Approximate values from a learned model for materials that may not exist (not calculations):

Calculations on the AlAs/In0.125Ga0.875As0.25P0.75 heterojunction on a (001) GaAs substrate with ML-HSE06 with spin–orbit coupling (remark: this method failed a lab check) yield an electron barrier from the first layer into the second of 0.13 eV.
With ML-HSE06 with spin–orbit coupling, we obtain for InAs0.125P0.875/InP0.6875Sb0.3125 on GaAs(001) (remark: this method failed a lab check) an electron barrier from the first layer into the second of -0.04 eV.
Calculations on the Ga0.6875Al0.3125P/Al0.75In0.25P heterojunction on a (001) Al0.3125Ga0.6875P substrate with ML-HSE06 with spin–orbit coupling (remark: this method failed a lab check) yield an electron barrier from the first layer into the second of -0.32 eV.
With ML-HSE06 with spin–orbit coupling, we obtain for the Ga0.875In0.125As/Ge heterojunction on a (001) GaP substrate (remark: this method failed a lab check) an electron barrier from the first layer into the second of -0.04 eV.
With ML-HSE06 with spin–orbit coupling, we obtain for the AlAs/In0.25Al0.1875Ga0.5625As heterojunction on a (001) GaAs substrate (remark: this method failed a lab check) an electron barrier from the first layer into the second of -0.13 eV.
Calculations on the Ga0.875Al0.125As/In0.3125Al0.6875As0.125P0.875 heterojunction on a (001) Al0.1875Ga0.8125As0.125P0.875 substrate with ML-HSE06 with spin–orbit coupling (remark: this method failed a lab check) yield an electron barrier from the first layer into the second of -0.39 eV.
Calculations on the AlP0.125As0.875/Ge0.3125Si0.6875 heterojunction on a (110) GaAs substrate with ML-HSE06 with spin–orbit coupling (remark: this method failed a lab check) yield an electron barrier from the first layer into the second of -0.22 eV.
With ML-HSE06 with spin–orbit coupling, we obtain for the Ga0.8125Al0.1875As/Ge0.28125Si0.71875 heterojunction on a (110) Ge substrate (remark: this method failed a lab check) an electron barrier from the first layer into the second of -0.37 eV.